Surrogate-model predictions

According to estimated r²SCAN+rVV10, NdCd (111) (Pm-3m) on top of Co2FeAl (100) (Fm-3m) has a work of separation of 3.2 J/m².
At the estimated r²SCAN+rVV10 level, the interface between Au (001) and LaAlO3 (10−10) (remark: this method failed a lab check: a work of adhesion's change between two substrates) shows a work of separation of 0.8 J/m².
According to estimated r²SCAN+rVV10, Ni (110) (Fm-3m) on top of PtSb (10-11) (P63/mmc) has a work of separation of 3.1 J/m².
At the estimated r²SCAN+rVV10 level, PdHg (101) (P4/mmm) on top of ZrGe2 (001) (Cmcm) shows a work of separation of 2.1 J/m².
According to estimated r²SCAN+rVV10, TaNi2 (001) (I4/mmm) on top of BiOCl (001) (P4/nmm) (remark: this method failed a lab check: work of separation) has a work of separation of 0.7 J/m².
At the estimated r²SCAN+rVV10 level, the interface between CuZn (110) and Al-terminated AlB2 (0001) (remark: this method has passed no lab check, and failed one on pairs that react) shows a work of separation of 2.6 J/m².
At the estimated r²SCAN+rVV10 level, HgIn (10-14) (R-3m) on top of Nb3Au (100) (Pm-3n) shows a work of separation of 2.6 J/m².
According to estimated r²SCAN+rVV10, Fd-3m LaPt2(100) on Fd-3m Pd13Te3(100) has a work of separation of 3.4 J/m².